Machine-learning estimates, not calculations

Compound	Case	Functional	Remark	Transition level above valence band (+6/+4) [eV]
monoclinic HfO2	C on O's site next to W on Hf's site	ML-HSE06	shallow levels aren't counted	2.02